Estimated by a model fitted to DFT

* Cmcm TiSi$_2$(021)/Pm-3m RuAl(111): surrogate r2SCAN+rVV10 work of separation 5.01 J/m²
* Pm-3m TbMg(100)/P6$_3$/mmc Tb(10-10): surrogate r2SCAN+rVV10 work of separation 2.25 J/m²
* Immm CsO(010)/F-43m ZnS(110): surrogate r2SCAN+rVV10 work of separation 0.36 J/m²
* Pm-3m FeNi3(110) on Fm-3m HgF2(111): surrogate r2SCAN+rVV10 (remark: this method failed a lab check: work of separation) work of separation 2.57 J/m²
* P4/mmm Ba$_2$Nb$_5$O$_9$(001)/I-42d CdGeAs$_2$(100): surrogate r2SCAN+rVV10 (remark: this method failed a lab check: work of separation) work of separation 1.26 J/m²
* Im-3m V(110)/P6$_3$/mmc PdTe(10-11): surrogate r2SCAN+rVV10 work of separation 3.28 J/m²
* I4/mcm W$_2$B(001)/R-3 BiI$_3$(0001): surrogate r2SCAN+rVV10 (remark: this method failed a lab check: work of separation) work of separation 1.2 J/m²
* Fm-3m PrN(100) on R-3m B6P(01-12): surrogate r2SCAN+rVV10 work of separation 1.73 J/m²
* R-3c PrAlO$_3$(10-14)/Pbca HfO$_2$(010): surrogate r2SCAN+rVV10 work of separation 2.37 J/m²
* P63/mcm Sc5Si3(10-10) on Fm-3m Co2MnGa(100): surrogate r2SCAN+rVV10 work of separation 3.9 J/m²
* P-4m2 AlInAs2(100) [zincblende (110)] on Fd-3m Mg2GeO4(110): surrogate r2SCAN+rVV10 work of separation 2.29 J/m²
* P4$_2$/n Nb$_3$Si(110)/Pca2$_1$ ZrO$_2$(110): surrogate r2SCAN+rVV10 (remark: this method failed a lab check: work of separation) work of separation 2.57 J/m²
* I4/mmm MoSi$_2$(101)/Pnma ZrGe(010): surrogate r2SCAN+rVV10 work of separation 2.87 J/m²
* Fddd TiSi$_2$(001)/P6$_3$/mmc Ti$_2$AlC(0001): surrogate r2SCAN+rVV10 work of separation 4.31 J/m²
* Cmcm HfGe$_2$(010)/P-31c Ti$_6$O(0001): surrogate r2SCAN+rVV10 work of separation 4.57 J/m²
* Pm-3m LaSn$_3$(100)/P6$_3$/mmc TaS$_2$(0001): surrogate r2SCAN+rVV10 work of separation 1.73 J/m²
* Immm Li$_2$PdO$_2$(001)/P6$_3$/m Si$_3$N$_4$(10-10): surrogate r2SCAN+rVV10 work of separation 2.9 J/m²
* Fm-3m Ni(110)/P2$_1$/c MoO$_2$(010): surrogate r2SCAN+rVV10 work of separation 1.83 J/m²
* Cmcm BaPd(010)/I4/mmm Ca$_4$As$_2$O(101): surrogate r2SCAN+rVV10 (remark: this method failed a lab check: work of separation) work of separation 0.83 J/m²
* R-3m RbTbSe$_2$(0001)/I4/mmm Ba$_2$ZrS$_4$(001): surrogate r2SCAN+rVV10 work of separation 0.28 J/m²
* Fd-3m ScNi$_2$(100)/P4$_2$/mnm ZnSb$_2$O$_6$(100): surrogate r2SCAN+rVV10 (remark: this method failed a lab check: work of separation) work of separation 4.66 J/m²
* Im-3m Cs(100)/F-43m AlSb(100): surrogate r2SCAN+rVV10 (remark: this method failed a lab check: work of separation) work of separation 1.27 J/m²
* Fm-3m DyH2(110) on Pm-3m HfRu(110): surrogate r2SCAN+rVV10 work of separation 2.24 J/m²
* Pm-3m LaPd$_3$(100)/P2$_1$/m MoTe$_2$(001): surrogate r2SCAN+rVV10 work of separation 1.36 J/m²